Surrogate-model predictions for known or invented materials (not calculations):

Crystal, Symmetry, Functional, Remark, Result
single-layer MoSSe (Se side down) contacted by TiTe₂, -, ML-r²SCAN+rVV10 with HSE06 band edges, this method failed a lab check, electron Schottky barrier 1.32 eV
scandium vanadium gallium nitride Sc₂V₄Ga₃N₃, "C2/c, No. 15", ML-r2SCAN, -, formation energy -1.09 eV per atom